These calculated values have been blurred a little, so none is exact

approximate HSE run on HfZrO4 (#7), gallium substituting for hafnium (Ga_{Hf}), ordered alloy phase (remark: the host may rearrange around Ga_Hf(+1)) finished: transition level ε(+/0) measured from the VBM = 0.87 eV